# Values estimated by a neural network for materials that may not exist

| Formula | Space group | Case | Functional | Electron work function [eV] |
|---|---|---|---|---|
| In4Mn3Pt | R-3m | (11-20) face | ML-DFT-r2SCAN | 4.30 |
| CeCoLaNi4Pt3 | Amm2 | (010) face | ML-DFT-r2SCAN | 3.61 |